Estimates, from a fitted model

# ML-estimated linear thermal expansion coefficient [ppm/°C]; ML-estimated θ_D [K]; ML-estimated highest zone-centre phonon frequency [cm^-1]
LiC<sub>2</sub>N<sub>3</sub> | 30.2 460 2313
NaCl<sub>0.98</sub>F<sub>0.02</sub> | 40.1 315 179
K2CdSiS4 | 24.7 235 531
Mg<sub>8</sub>SnPBr<sub>2</sub>N<sub>7</sub> | 11.2 464 931
Zr<sub>0.92</sub>Sc<sub>0.08</sub>N<sub>0.935</sub> | 7.9 580 535
GdO | 11.8 366 293
Ba<sub>4</sub>Re<sub>9</sub>GeAs<sub>25</sub> | 9.7 259 306
BaAl<sub>2</sub>GeS<sub>6</sub> | 10.9 292 508
Eu3S2F4 | 14.7 306 334
BeAgSb | 16.7 251 334
AuGa<sub>4</sub> (Aea2, no. 41) | 18.3 236 210
TaMn<sub>2</sub>Pt | 10.0 297 230
Al<sub>1.85</sub>Ga<sub>0.15</sub>O<sub>3</sub> | 6.5 939 821
CaCd<sub>2</sub>N<sub>2</sub> | 12.9 377 421
Al<sub>4</sub>GeC<sub>4</sub> | 7.4 722 858
MgAg0.855Cu0.095Sb | 20.2 225 220